# Output of a DFT surrogate for real and hypothetical materials (not first-principles results)

- Tb2Cu(MoO4)2(TeO3)2 (space group P-1): ML-r²SCAN vt 2.6 km/s
- Rb8Sb2Se (space group Immm): ML-r²SCAN+rVV10 DOS effective mass md* of the conduction band 0.19 m₀
- Tb2Mg2Sn (space group Immm): ML-r²SCAN stiffness coefficient c12 40 GPa
- gadolinium arsenate (space group C2/c): ML-r²SCAN n_max − n_min 0.07